Surrogate-model predictions

4H-carborundum, substitutional silver on the silicon site adjacent to antisite carbon on the silicon sublattice / ML-predicted HSE06 (remark: shallow levels aren't counted) / donor level (0/+1) above E$_v$: 0.17 eV
ZB indium monophosphide, substitutional tungsten on the indium site adjacent to an indium-site vacancy / estimated HSE06 / pairing energy for (W$_{In}$–V$_{In}$) (q = +1) formed from W$_{In}$ (q = +2) + V$_{In}$ (q = -1) (> 0 is attractive): 1.7 eV
hexagonal gallium mononitride, substitutional indium on the gallium site adjacent to substitutional yttrium on the gallium site / surrogate HSE06 / pairing energy for neutral pair from neutral constituents (> 0 is attractive): -0.05 eV
diamond cubic elemental silicon (Fd$\bar{3}$m), antimony at a substitutional site adjacent to a chromium interstitial defect / ML-HSE06 / pairing energy for E$_F$ = E$_v$ + E$_g$/2 (> 0 is attractive): -0.36 eV
monoclinic gallium sesquioxide, substitutional molybdenum on the gallium site adjacent to a gallium self-interstitial / ML-HSE06 (remark: shallow levels aren't counted) / double donor level (+1/+2) above E$_v$: 3.64 eV
monoclinic hafnium(IV) oxide, substitutional titanium on the hafnium site adjacent to an iron interstitial defect / ML-predicted HSE06 / pairing energy for neutral pair from neutral constituents (> 0 is attractive): 0.66 eV
Ag (Fm-3m), Sc migration by the vacancy mechanism, fcc, on Ag's site, paired with a vacancy of Ag / surrogate r²SCAN / migration barrier: 0.61 eV
m-zirconium(IV) oxide, substitutional manganese on the zirconium site adjacent to an oxygen-site vacancy / ML-predicted HSE06 (remark: shallow levels aren't counted) / triple donor level (+2/+3) above E$_v$: 0.69 eV
periclase (magnesium monoxide), substitutional arsenic on the magnesium site adjacent to substitutional lutetium on the magnesium site / ML-estimated HSE06 / pairing energy for n-type limit, E$_F$ = E$_c$ (> 0 is attractive): 1.62 eV
diamond-cubic germanium (Fd$\bar{3}$m), zinc at a substitutional site adjacent to zinc at a substitutional site / ML-predicted HSE06 / pairing energy for (Zn$_{Ge}$–Zn$_{Ge}$) (q = -1) formed from Zn$_{Ge}$ (q = -2) + Zn$_{Ge}$ (q = -2) + 3 h⁺ (> 0 is attractive): -0.11 eV
HfZrO$_4$ (hafnium zirconate) (Pc), substitutional sodium on the zirconium site adjacent to substitutional titanium on the zirconium site, chemically ordered alloy / surrogate HSE06 / pairing energy for (Na$_{Zr}$–Ti$_{Zr}$) (q = -1) formed from Na$_{Zr}$ (q = -1) + Ti$_{Zr}$ (q = 0) (> 0 is attractive): 0.49 eV
2H-aluminium nitride, substitutional arsenic on the nitrogen site adjacent to substitutional boron on the aluminum site / ML-estimated HSE06 / pairing energy for (As$_{N}$–B$_{Al}$) (q = +3) formed from As$_{N}$ (q = +2) + B$_{Al}$ (q = +1) (> 0 is attractive): 2.03 eV
alpha-quartz silicon(IV) oxide, substitutional tin on the silicon site adjacent to substitutional tin on the silicon site / estimated HSE06 / pairing energy for (Sn$_{Si}$–Sn$_{Si}$) (q = -2) formed from Sn$_{Si}$ (q = -1) + Sn$_{Si}$ (q = -1) (> 0 is attractive): -0.32 eV
GeO2 (P42/mnm), In migration by the vacancy mechanism, rutile, on Ge's site, paired with a vacancy of Ge, charge -5 / ML-HSE06 / migration barrier: 2.63 eV
zinc-blende gallium monophosphide (F$\bar{4}$3m), substitutional potassium on the gallium site adjacent to a vanadium interstitial defect / ML-estimated HSE06 / pairing energy for (K$_{Ga}$–vanadium$_{i}$) (q = +1) formed from K$_{Ga}$ (q = -1) + vanadium$_{i}$ (q = +2) (> 0 is attractive): 1.47 eV
2H-moly disulfide (P6$_3$/mmc), substitutional titanium on the molybdenum site adjacent to substitutional titanium on the molybdenum site / estimated HSE06 (remark: shallow levels aren't counted) / triple acceptor level (-3/-2) above E$_v$: 1.26 eV